Estimates, from a fitted model

Columns: ML-estimated elastic constant c12 [GPa]; ML-estimated Debye temperature [K]; ML-estimated melting point [K]; ML-estimated formation enthalpy [eV per atom]
intermetallic CrNbTa | 171 335 2253 -0.05
Zn₂Ge (zinc germanide) | 46.7 321 789 -0.04
Nd₄PbO₇ (neodymium lead oxide) | 88 329 2069 -3.22
intermetallic FePd₁₉ | 156 279 1650 -0.03
B₂LuNNi₂ (I4/mmm) | 161 389 1930 -0.76
Mo₆C₅ (molybdenum carbide) | 193 691 2628 -0.20
Br₆Rb₂Se | 11.9 138 875 -1.03
intermetallic Fe₀.₄₆Mn₀.₅₄ | 86 436 1516 -0.03
Br₆K₂S | 12.9 150 768 -0.91
W₃Sb₇ (tungsten antimonide) | 87 269 1544 0.06
P₀.₀₀₉₉Bi₀.₉₈₀₁Pb₀.₀₂Te (P3̄m1) | 21.8 143 806 -0.18
F₆K₂Se | 15.8 234 711 -2.33
Ca₂TiCl₈ (calcium titanium chloride) | 11.0 220 673 -2.25
CsZnH₃ (cesium zinc hydride) | 9.1 189 548 -0.25
Ru0.8Cr0.2 | 175 499 2092 0.03
VGe₂ (vanadium digermanide) | 49.6 492 1442 -0.17